Estimates, from a fitted model

For each compound: ML-estimated formation enthalpy [eV/at.]; ML-estimated atomic volume Ω [Å³/atom]
Np3O10 = -2.91 15.69
Li2U2SO10 = -2.69 14.37
Ac2S3 = -2.52 27.3
KRaCeF6 = -3.98 17.46
NiPa = -0.36 19.01
PaSb2 = -0.68 26.9
AmCdCu2 = -0.18 18.82
AsO4U = -2.59 14.38